NbFeOsAl in F4̄3m, No. 216 | ML-DD-RSH-CAM with spin-orbit coupling | estimated band gap 0.49 eV
K2Rb6Sn5S15 in Pmc21 | ML-HSE06+D3 | estimated band gap 2.88 eV
Ba₂Al₄Bi₂O₁₁ in C2/m, No. 12 | ML-DD-r²SCANH with spin-orbit coupling | estimated band gap 5.71 eV
CuInGeTe₄ in I222, No. 23 | ML-DFT-HSE06 | estimated band gap 0.74 eV
Hf₃Tc₂Au in P4/mmm, No. 123 | ML-DFT-HSE06 | estimated band gap 0.00 eV
Zr₁₀Yb₃O₁₆ in Cm, No. 8 | ML-DFT-HSE06 | estimated band gap 0.07 eV
Rb₂Mo₃O₉(SeO₃) in R3m, No. 160 | ML-DFT-HSE06 | estimated band gap 3.83 eV
MoLuPt₃Be₁₃ in P3m1, No. 156 | ML-DFT-HSE06 | estimated band gap 0.00 eV
BaSrY4O8 in Pmc21 | ML-DFT-HSE06 | estimated band gap 5.01 eV
olivine-type Mg₂GeS₄ | ML-G0W0 with spin-orbit coupling | estimated band gap 4.20 eV
Ba2CrFe5C4O19 in P-1 | ML-DFT-HSE06 | estimated band gap 2.22 eV
RaIn₂O₄ in Pnma, No. 62 | ML-DFT-HSE06 | estimated band gap 3.03 eV
La₃NiInSe₇ in R3, No. 146 | ML-DFT-HSE06 | estimated band gap 2.29 eV
Mg₁₅Mo₂W₃O₃₀ in Imma, No. 74 | ML-GW (G₀W₀@r²SCAN) | estimated band gap 4.69 eV
Co₄MnS₈ in F4̄3m, No. 216 | ML-DFT-HSE06 | estimated band gap 0.00 eV
Ra₃SrTh₂Mo₂O₁₂ in P4̄m2, No. 115 | ML-DFT-HSE06 | estimated band gap 1.41 eV
VO(AsO4) in Pnma | ML-DFT-HSE06 | estimated band gap 3.55 eV
ZnAlSbTe in I2₁2₁2₁, No. 24 | ML-GW (G₀W₀@r²SCAN) | estimated band gap 2.19 eV
Y2Te3 in C2/c | ML-DFT-HSE06 | estimated band gap 1.19 eV
Cu₁₅V₉O₃₂ in C2/m, No. 12 | ML-DFT-HSE06 | estimated band gap 0.97 eV
MgSc₂Si₆Hg₂O₁₈ in P2₁/c, No. 14 | ML-DFT-HSE06 | estimated band gap 4.56 eV
CrSnF₄ in C2/c, No. 15 | ML-DFT-HSE06 | estimated band gap 3.04 eV
KNaFeI₄ in P2₁, No. 4 | ML-DFT-HSE06 | estimated band gap 3.20 eV
KSi2PtNO5 in C222 | ML-GW (G₀W₀@r²SCAN) | estimated band gap 4.29 eV